Estimates for ideal, clean interfaces

Crystal & Theory & Remark & Work of separation [J/m²] \\
\hline
F-43m AlAs(110) on P-43m Cu3NbSe4(110) & surrogate r²SCAN+rVV10 & - & 0.84 \\
Co₂B (101) (I4/mcm)/Ti₆Ge₅ (110) (Ibam) & surrogate r²SCAN+rVV10 & - & 3.86 \\
Im-3m V(110) on Pnnm Zr2Se(010) & surrogate r²SCAN+rVV10 & - & 3.5 \\
P4/mmm NbIr(101) on I-42d CuBSe2(101) & surrogate r²SCAN+rVV10 & this method failed a lab check: work of separation & 2.35 \\